Surrogate-model predictions

According to estimated r2SCAN, the Ni–vacancy pair moving on the Si sublattice in 3C-SiC (F-43m, #216) (q = -1) has a migration barrier of 3.55 eV.

According to estimated HSE06, the P–Li complex (P_{O}–Li_{i}) in m-HfO2 has a binding energy of the complex ((P_{O}–Li_{i})^+8 from P_{O}^+7 + Li_{i}^+1, positive if bound) of -1.01 eV.

At the ML-HSE06 level, Ti on Al's site next to interstitial Co in α-Al2O3 (R-3c) shows a binding energy of the complex ((Ti_{Al}–Co_{i})^0 from Ti_{Al}^-1 + Co_{i}^+1, positive if bound) of 1.34 eV.